Crystal & Space group & System & Functional & Remark & Result \\
\hline
junction between InAsSb (Sb fraction 0.0625) and CdSSe (Se fraction 0.125), pseudomorphic on InAs(001) & - & - & ML-HSE06 + SOC & this method failed a lab check & electron barrier from the first layer into the second 0.4 eV \\
C4H12N2NiO6S2 & #14 & - & ML-r2SCAN+rVV10 & - & hole mass 9 m_e \\
Ta2O5 & Cmcm & (100) surface & ML-RPBE & - & adsorption energy of O by RPBE 2.7 eV \\
Ge26.1In8.7O65.2 glass & - & - & ML-r2SCAN+rVV10 & a learned potential made the glass & formation energy -1.7 eV/atom \\